# Values estimated by a neural network

ML-r2SCAN meta-GGA run on Sn5As6 (space group P-3m1) finished: shear modulus = 21.7 GPa
ML-r2SCAN meta-GGA run on Nb₈Cu₆SiPbO₂₉ (space group P-1) finished: shear modulus = 69 GPa